Q: What does ML-r2SCAN give for orthorhombic Al4In3La2Si2 (Cmmm, No. 65)?
A: The energy of formation is -0.35 eV per atom.

Q: What does ML-r²SCAN+U give for rhombohedral RbPuO11N3 (R-3c, No. 167)?
A: The energy of formation is -1.21 eV per atom.